Surrogate-model predictions

3C-SiC, mobile interstitial N with charge -1 / ML-estimated HSE06 / long-range migration barrier: 2.47 eV
Ir, Ag(Ir) diffusing via V(Ir), fcc / ML-estimated r2SCAN / long-range migration barrier: 2.47 eV
rock-salt MgO, Ge_Mg with a neighbouring V_Mg [0] / ML-r2SCAN / rate-limiting migration barrier: 2.59 eV
ZrO2 in P42/nmc, Ni atom at an interstitial site carrying total charge +1, tetragonal / ML-predicted r2SCAN / energy barrier for diffusion (excluding formation): 1.87 eV
Y3Al5O12 in Ia-3d, vacancy-assisted Cl on O sites (with V_O) [+1], garnet / ML-predicted r2SCAN / hopping barrier for long-range diffusion: 3.36 eV
bixbyite Y2O3, Au interstitial [+3] / ML-HSE06 / hopping barrier for long-range diffusion: 1.71 eV
ZnSe in F-43m, zirconium migration by the interstitial mechanism, zinc-blende, charge +4 / ML-predicted HSE06 / migration barrier: 1.77 eV